Estimates, from a fitted model

Table. ML-estimated fundamental band gap [eV].
Ca0.96Na0.04F2 | 11.3
CsScSiS4 | 2.9
Rb2Ba2ErPdCl13 | 2.1
GaAs0.1Sb0.9 | 0.65
Mg0.3Li0.7O | 3.5
Ca2Y2S3O2 | 3.6
Te0.7Se0.3 (P3221) | 0.73
YTi0.95Fe0.05O3 (Pnma) | 1.4
Ga3Te0.85Se2.15 (C2/m) | 1.8
GdH2IO2 | 4.6
KCe0.95Sm0.05H2S2O9 | 3.7
SnBiS2Br | 1.4
Na0.5Ge0.9Sn0.1Pb1.75S4 | 2.0
GeHgS3 | 2.5
Sc2SnPbSe6 | 0.9
EuCrSbBrO5 | 2.4
Li2SiWO6 | 4.2
Rb3P6IrO12 | 4.5
SrLi4CrSb2As2 | 0.24
Bi2Te2.9Se0.1 | 0.19
Rb2Te3SO13 | 2.7
KYTe1.8Se0.2O6 | 3.8
Ru0.9Cl0.1Se1.96 | 0.9
Ba2ScO3Br | 4.9